Predictions of a model fitted to DFT (not first-principles results).

| Formula | Space group | Theory | 450 nm reflectance [%] |
|---|---|---|---|
| ZrCuGe | P42/ncm | ML-r2SCAN meta-GGA | 46.5 |
| IrC3 | R-3c, No. 167 | ML-r2SCAN meta-GGA | 38.9 |
| BaEr2Sc2In3Au12 | Pmmm | ML-r2SCAN meta-GGA | 51.2 |
| Ta6NiBe2 | P6_3mc, No. 186 | ML-r2SCAN meta-GGA | 52.5 |
| Ca2PbC | P6_3/mmc, No. 194 | ML-r2SCAN meta-GGA | 44.5 |
| Ca2YLuHg2O8 | I4/mmm, No. 139 | ML-r2SCAN meta-GGA | 9.8 |
| Y2Co2AlGa3 | Cm, No. 8 | ML-r2SCAN meta-GGA | 47.8 |
| ZrRhPtAl | F-43m | ML-r2SCAN meta-GGA | 41.4 |